At the ML-r²SCAN level, the (40-1) surface of monoclinic AuGd2Ir16Ti3 in No. 15 shows a work function of 4.56 eV. At the ML-r²SCAN with HSE06 band edges level, a Mn5Si3/Ge(100) stack (remark: this method failed a lab check) shows an n-SBH of 0.53 eV. At the ML-r²SCAN+rVV10 with HSE06 band edges level, an orthorhombic YCuS2(100)/orthorhombic SrHfO3(101) heterostructure, lattice match 2 shows a valence band offset of YCuS2 with respect to SrHfO3 of 2.82 eV. At the ML-r²SCAN level, monoclinic La3P8Pt4Rh4Y3 in No. 12 shows a plasma frequency of 2.62 eV. At the ML-r²SCAN level, hexagonal CuSe7SnY3 in No. 173 shows an optical permittivity ε_opt of 8.4. At the ML-r²SCAN level, BeHf on amorphous Al2O3 (remark: a learned potential made the glass; this method failed a lab check) shows an effective work function of the metal on the dielectric of 3.64 eV. At the ML-r²SCAN level, monoclinic Ir2Ni2Os in No. 12 shows a bulk modulus of 317 GPa. According to ML-r²SCAN, the (010) surface of orthorhombic AlCa3Mg in No. 63 has a work function of 2.86 eV. According to ML-r²SCAN with HSE06 band edges, a substitutional Fe impurity at the Si site in tetragonal Ga2SSi in No. 122 (remark: further charges may be stable) has an acceptor ionization energy (0/−) of 0.80 eV. According to ML-r²SCAN+rVV10 with HSE06 band edges, the ML SnS2/1T-TaS2 interface (remark: this method failed a lab check) has an n-SBH of 0.36 eV. At the ML-r²SCAN+rVV10 level, the (110) surface of Ti3InN in Pm-3m shows a surface energy σ of 2.40 J/m². At the ML model of a dielectric-dependent hybrid + SOC level, a β-Al1.25Ga0.75O3/β-Al0.75Ga1.25O3 heterostructure on a (001) β-Ga2O3 substrate (remark: this method failed a lab check) shows a conduction band offset of β-Al0.75Ga1.25O3 with respect to β-Al1.25Ga0.75O3 of -0.47 eV. At the ML-r²SCAN level, trigonal CrFS2Tl2 in No. 164 (remark: without LO-TO splitting) shows an ω_max(Γ) of 364 cm-1. According to ML-r²SCAN with HSE06 band edges, Sb on Sn's site in BaCo6Sn2O14 in Pnma (remark: further charges may be stable) has a (+/0) charge transition level above the VBM of 2.46 eV. According to ML-r²SCAN with HSE06 band edges, Nd on Sr's site in SrZr4(AsO4)6 in R-3 (in the growth that favours it most) (remark: further charges may be stable) has a defect formation energy at mid-gap of 1.10 eV. According to ML-r²SCAN+rVV10, trigonal Cl6MgSr2 in No. 147 has a hole eff. mass of 2.76 m₀.